Estimates for ideal, clean interfaces

crystal & theory & remark & result \\
\hline
Cu2SnTe3(121) (Imm2)/Ta6S(001) (C2/c) interface & surrogate r2SCAN+rVV10 & - & separation work 3.26 J/m² \\
Tb(0001) (P6_3/mmc)/CaIr2P2(10-10) (P3_221) interface & surrogate r2SCAN+rVV10 & this method failed a lab check: work of separation & separation work 3.09 J/m² \\
Cd(0001)/O-terminated PdCoO2(0001) & surrogate r2SCAN+rVV10 & this method has passed no lab check, and failed one on pairs that react & ideal work of separation (W_sep) 2.5 J/m² \\
LaTaO4(001) (P2_1/c)/Na2O(110) (Fm-3m) interface & surrogate r2SCAN+rVV10 & - & separation work 1.99 J/m² \\
ScSi(001) (Cmcm)/Co2MnSi(111) (Fm-3m) interface & surrogate r2SCAN+rVV10 & - & separation work 3.75 J/m² \\
LaRu2(111) (Fd-3m)/Al(111) (Fm-3m) interface & surrogate r2SCAN+rVV10 & - & separation work 3.2 J/m² \\
AlTi4N3(0001) (P6_3/mmc)/Mg2Si(110) (Fm-3m) interface & surrogate r2SCAN+rVV10 & this method failed a lab check: work of separation & separation work 2.88 J/m² \\
Pnnm Pd2B(101) on P-3m1 ZrSe2(0001) & surrogate r2SCAN+rVV10 & this method failed a lab check: work of separation & separation work 0.77 J/m² \\
FePt(100) (P4/mmm)/Rb2O(100) (Fm-3m) interface & surrogate r2SCAN+rVV10 & this method failed a lab check: work of separation & separation work 0.65 J/m² \\
Cu(001)/NiGe(111) & surrogate r2SCAN+rVV10 & this method has passed no lab check, and failed one on pairs that react & ideal work of separation (W_sep) 2.71 J/m² \\
Cu2SnTe3(101) (Imm2)/ZrSi(010) (Cmcm) interface & surrogate r2SCAN+rVV10 & - & separation work 1.21 J/m² \\
BaMgF4(010) (Cmc2_1)/Bi2Al4O9(100) (Pbam) interface & surrogate r2SCAN+rVV10 & - & separation work 0.77 J/m² \\
SrPd2(100) (Fd-3m)/CaTiO3(010) (Pnma) interface & surrogate r2SCAN+rVV10 & this method failed a lab check: work of separation & separation work 1.68 J/m² \\
W(110) (Im-3m)/V3B4(112) (Immm) interface & surrogate r2SCAN+rVV10 & - & separation work 5.84 J/m² \\
TmAu(110) (Pm-3m)/ScSe(100) (Fm-3m) interface & surrogate r2SCAN+rVV10 & - & separation work 1.32 J/m² \\
RuAs2(101) (Pnnm)/GaSb(110) (F-43m) interface & surrogate r2SCAN+rVV10 & - & separation work 1.43 J/m² \\
Ir3Si(101) (I4/mcm)/ZnSiN2(100) (Pna2_1) interface & surrogate r2SCAN+rVV10 & this method failed a lab check: work of separation & separation work 2.7 J/m² \\
BaS(100) (Fm-3m)/Bi12GeO20(100) (I23) interface & surrogate r2SCAN+rVV10 & - & separation work 0.77 J/m² \\
Nb3Si(110) (P4_2/n)/Au(110) (Fm-3m) interface & surrogate r2SCAN+rVV10 & - & separation work 3.78 J/m² \\
F-43m GaAs(110) on I-4 ZnIn2Se4(100) & surrogate r2SCAN+rVV10 & - & separation work 0.54 J/m² \\
Cmmm BiTi8O7(010) on P63/m LaBr3(10-10) & surrogate r2SCAN+rVV10 & this method failed a lab check: work of separation & separation work 0.57 J/m² \\
TiGa3(101) (I4/mmm)/Ru(0001) (P6_3/mmc) interface & surrogate r2SCAN+rVV10 & - & separation work 4.15 J/m² \\
WB(001) (I4_1/amd)/NiB(010) (Cmcm) interface & surrogate r2SCAN+rVV10 & - & separation work 3.4 J/m² \\
Hf5Si3(10-11) (P6_3/mcm)/Bi(0001) (R-3m) interface & surrogate r2SCAN+rVV10 & - & separation work 1.62 J/m² \\